Machine-learning estimates, not calculations

compound; functional; remark; work of separation [J/m²]
half-Heusler NdPdBi (110)/tetragonal SrS2 (112) junction; ML-predicted r2SCAN+rVV10; -; 1.3
Al3Sc(111) on SiO2(101) (α-cristobalite structure); ML-predicted r2SCAN+rVV10; this method failed a lab check: a work of adhesion's change between two substrates; 0.29
fcc Cu (100)/cubic KZnF3 (100) junction; ML-predicted r2SCAN+rVV10; this method failed a lab check: work of separation; 0.94
tetragonal CuAu (110)/hexagonal CdS (10-10) junction; ML-predicted r2SCAN+rVV10; this method failed a lab check: work of separation; 1.19
fcc Pb (100)/trigonal Li2CeP2 (0001) junction; ML-predicted r2SCAN+rVV10; this method failed a lab check: work of separation; 0.56
P6/mmm YSi2(10-11) on P42/mnm MoO2(100); ML-predicted r2SCAN+rVV10; -; 1.46
L21 Co2MnSn (111)/hexagonal WN (0001) junction; ML-predicted r2SCAN+rVV10; -; 5.77
α-Th (110)/orthorhombic TiGe2 (001) junction; ML-predicted r2SCAN+rVV10; -; 2.37
P63/mmc LaSeF(10-10) on P-3m1 Pr2O2Se(01-11); ML-predicted r2SCAN+rVV10; -; 0.77
tetragonal PdS (101)/cubic TbNiSb (110) junction; ML-predicted r2SCAN+rVV10; -; 2.34
Ta-ended tungsten carbide-type TaN (0001) with an AgMg (110) overlayer; ML-predicted r2SCAN+rVV10; this method has passed no lab check, and failed one on pairs that react; 3.53
marcasite-type CuSe2 (101)/α-Ta (110) junction; ML-predicted r2SCAN+rVV10; -; 4.3
cubic YH2 (111)/hexagonal Sr3GaN3 (0001) junction; ML-predicted r2SCAN+rVV10; this method failed a lab check: work of separation; 1.29
tetragonal ZrAl3 (001)/hexagonal Zr5Si3 (10-10) junction; ML-predicted r2SCAN+rVV10; -; 3.36
tetragonal CrO2 (100)/hexagonal NbSe2 (0001) junction; ML-predicted r2SCAN+rVV10; -; 0.73
tetragonal FePt (001)/hexagonal Sm (0001) junction; ML-predicted r2SCAN+rVV10; -; 3.96